Machine-learning estimates, not calculations

m-HfO2, Ca at a site normally held by Hf as a nearest neighbour of Cr at an interstitial site | ML-estimated HSE06 | binding energy (attraction positive) for Ca_Hf(-2) + Cr_i(+1) → Ca_Hf–Cr_i(-1) 0.93 eV
ceria (CeO2) [Fm-3m], C occupying one O site with Be at an interstitial site as its nearest neighbour | ML-predicted HSE06 (remark: shallow levels aren't counted) | thermodynamic +8/+6 level above the valence band 1.58 eV